Task: estimate the ML-r²SCAN+rVV10 result for amorphous 48.1Al2O3–35.6TiO2–16.3SiO2 (mol%) (remark: a learned potential made the glass).
Answer: density 3.28 g/cm³

Task: estimate the ML-r²SCAN+rVV10 result for amorphous 29.9B2O3–28.6ZrO2–24.7MgO–16.9SiO2 (mol%) (remark: a learned potential made the glass).
Answer: density 3.17 g/cm³

Q: What does ML-r2SCAN meta-GGA give for Hf86Ge11B3 amorphous alloy (remark: a learned potential made the glass)?
A: The density is 13.27 g/cm³.

Task: estimate the ML-r²SCAN+rVV10 result for amorphous 55.5Bi2O3–12.6Ta2O5–18.5HfO2–13.4ZnO (mol%) (remark: a learned potential made the glass).
Answer: density 8.51 g/cm³

Q: What does ML-r²SCAN+rVV10 give for amorphous 65.3Al2O3–34.7GeO2 (mol%) (remark: a learned potential made the glass)?
A: The density is 3.60 g/cm³.

Q: What does ML-r2SCAN meta-GGA give for a-B54Fe21Nb14Ta11 (remark: a learned potential made the glass)?
A: The density is 8.44 g/cm³.

Task: estimate the ML-r²SCAN+rVV10 result for amorphous 40.3In2O3–27.7Al2O3–31.9ZnO (mol%) (remark: a learned potential made the glass).
Answer: density 5.52 g/cm³

Q: What does ML-r²SCAN+rVV10 give for amorphous 48HfO2–28TiO2–24SiO2 (mol%) (remark: a learned potential made the glass)?
A: The density is 6.16 g/cm³.

Task: estimate the ML-r²SCAN+rVV10 result for amorphous Ge34Sb23Te19Se24 (remark: a learned potential made the glass).
Answer: density 5.37 g/cm³

Q: What does ML-r2SCAN meta-GGA give for Fe61Co25B14 amorphous alloy (remark: a learned potential made the glass)?
A: The density is 7.73 g/cm³.

Task: estimate the ML-r2SCAN meta-GGA result for Ta45Si28Zr27 amorphous alloy (remark: a learned potential made the glass).
Answer: density 10.36 g/cm³

Task: estimate the ML-r²SCAN+rVV10 result for amorphous 95.3HfO2–4.7Al2O3 (mol%) (remark: a learned potential made the glass).
Answer: density 9.11 g/cm³

Q: What does ML-r²SCAN+rVV10 give for a-W33Te67 (remark: a learned potential made the glass)?
A: The density is 7.68 g/cm³.

Task: estimate the ML-r²SCAN+rVV10 result for amorphous 80Lu2O3–20Bi2O3 (mol%) (remark: a learned potential made the glass).
Answer: density 9.19 g/cm³

Q: What does ML-r²SCAN+rVV10 give for amorphous 54.8SnO2–19In2O3–26.2ZnO (mol%) (remark: a learned potential made the glass)?
A: The density is 6.56 g/cm³.

Q: What does ML-r²SCAN+rVV10 give for a-Hf0.88Y0.12O1.363N0.385 (remark: a learned potential made the glass)?
A: The density is 9.25 g/cm³.

Task: estimate the ML-r²SCAN+rVV10 result for a-Nb0.95Ca0.05O1.56N0.577 (remark: a learned potential made the glass).
Answer: density 4.72 g/cm³

Q: What does ML-r²SCAN+rVV10 give for amorphous Ta55W26Y19 oxide (remark: a learned potential made the glass)?
A: The density is 6.67 g/cm³.

Q: What does ML-r²SCAN+rVV10 give for a-Ti0.56Al0.44O1.004N0.517 (remark: a learned potential made the glass)?
A: The density is 3.74 g/cm³.

Task: estimate the ML-r²SCAN+rVV10 result for amorphous N65B35 oxynitride with 15% N (remark: a learned potential made the glass).
Answer: density 3.00 g/cm³

Task: estimate the ML-r²SCAN+rVV10 result for a-In8Sn6Se86 (remark: a learned potential made the glass).
Answer: density 4.65 g/cm³

Q: What does ML-r²SCAN+rVV10 give for amorphous 72.6SiO2–16.6Al2O3–10.8Ta2O5 (mol%) (remark: a learned potential made the glass)?
A: The density is 3.33 g/cm³.

Q: What does ML-r²SCAN+rVV10 give for amorphous 38.9Ta2O5–38.9SrO–22.2HfO2 (mol%) (remark: a learned potential made the glass)?
A: The density is 7.21 g/cm³.

Task: estimate the ML-r²SCAN+rVV10 result for a-Sb52Te30S12Si6 (remark: a learned potential made the glass).
Answer: density 5.42 g/cm³